| Compound | Space group | System | Method | Result |
|---|---|---|---|---|
| BiScSe2 | C2/c | - | ML-r2SCAN+rVV10 | formation energy -1.26 eV/atom |
| Pt5ZnSi | P4/mmm | (112) surface | ML-RPBE | oxygen adsorption energy calculated with the RPBE functional 0.60 eV |